Within ML-PBEsol, the (211) surface of Ca6Ni2Au [Immm] is found to have a vacuum work function of 2.84 eV. Co<sub>2</sub>CaGeP(118) [I4mm] was studied in ML-r²SCAN, where its vacuum work function equals 3.71 eV.